Neural-network predictions:

When amorphous As74Sr26 oxide is calculated with ML-HSE06 hybrid DFT (remark: a learned potential made the glass), the predicted band gap Eg including band-tail states is 4.4 eV.
We ran ML-r2SCAN meta-GGA on Ba₂CdAmO₆ [No. 225] and found that its predicted Eg is 0.8 eV.
When Ba₅Yb₈Mg₄O₂₁ [No. 9] is calculated with ML-r2SCAN meta-GGA, the hole effective mass is 11 m_0.
When Ag₂PdF₇ [No. 15] is calculated with ML-r2SCAN meta-GGA, the E_f is -1.4 eV atom⁻¹.
We ran ML-r2SCAN meta-GGA on Ca2LaAg [P4mm] and found that its plasma frequency ωp is 2.5 eV.
We ran ML-r²SCAN+rVV10 on InSc₂Sb₃ [No. 4] and found that its E_f is -0.7 eV atom⁻¹.
When a (2 2 1̄) slab of La₃Sn₁₂Pd₄₇Au₈ [No. 13] is calculated with ML-r2SCAN meta-GGA, the work function φ is 4.5 eV.
When TaAg₂Ni [No. 225] is calculated with ML-r2SCAN meta-GGA, the electrical resistivity at 300 K is 31 μΩ·cm.
When Cmcm ScGe(001) on Imma Zn2SnO4(100) [spinel (110)] is calculated with ML-r²SCAN+rVV10 with HSE06 band edges (remark: this method failed a lab check), the n-type Schottky barrier is -0.1 eV.
When NaIn₅S₈ [No. 82] is calculated with ML-evGW0, the predicted Eg is 2.7 eV.
We ran ML-r2SCAN meta-GGA on ScIn3 on AlGaN2(10-10) and found that its energy per unit interface area is 0.4 J m⁻².
When Ni2Bi4Te3 [P63/mmc] is calculated with ML-r²SCAN+rVV10, the predicted Eg is 0.0 eV.